All values below are estimates from a machine-learned model of what the named method would give, not calculations or measurements. Some random noise has been added.

This section concerns the Ga/Si(111) interface with substitutional germanium (remark: an idealized interface), whose dopant segregation energy in ML-estimated r²SCAN is 0.02 eV.
The value we adopt for the ML-estimated HSE06 pairing energy (neutral defects, energy released on pairing) of a pair made of a Ru substitutional and a N substitutional in Si-I is 2.4 eV.
We report the ML-estimated r²SCAN interfacial dopant segregation energy for nitrogen at a site normally held by Ge at the PtSi/Ge(110) interface (remark: an idealized interface) as -2.1 eV.
Going by ML-estimated HSE06, the total complex binding energy (summed formation energies of the neutral constituents minus that of the neutral cluster) for a vacancy with two P and two C on neighbouring lattice sites in diamond cubic Si (Fd-3m) should be 4.8 eV.
Applied to sulfur at an interstitial site at the junction of VSi2 and Ge(001) (remark: an idealized interface), ML-estimated r²SCAN gives the bulk-to-interface segregation energy as -2.9 eV.
This section concerns H on O's site next to Ru on Ti's site in tetragonal SrTiO3 (I4/mcm), whose binding energy (positive if they attract) (between neutral defects) in ML-estimated HSE06 is 0.9 eV.
The predicted binding energy E_b (positive means attraction) for neutral pair from neutral constituents for the (Be_Si–In_Si) defect complex in Si-I, using ML-estimated HSE06, is 0.8 eV.
Our ML-estimated HSE06 estimate of the incremental binding energy (separate cluster and interstitial minus the combined complex, all neutral) for the defect in diamond-cubic Ge (Fd-3m) made by adding an extra nickel atom between lattice sites to a vacancy decorated with four Se on adjacent substitutional sites is about 1.0 eV.
The E$_{bind}$ for neutral defects (> 0 is attractive) that ML-estimated HSE06 assigns to the chlorine–sulfur complex ($\mathrm{Cl_{Si}}$–$\mathrm{S_{Si}}$) in Si is about 2.66 eV.
